# Estimates from a network trained on simulations for real and hypothetical materials

[ML-DFT-HSE06] tetragonal CaRhAlSi2 [I-4m2, tetragonal]: predicted energy gap = 0.00 eV
[ML-evGW0] orthorhombic Na4(AsO4)(OH) [Pnma, orthorhombic]: predicted energy gap = 7.56 eV
[ML-DFT-HSE06] Zr3BiN [Cmcm]: predicted energy gap = 0.00 eV
[ML-DFT-HSE06] orthorhombic La3ScN4 [Pmn2_1, orthorhombic]: predicted energy gap = 1.98 eV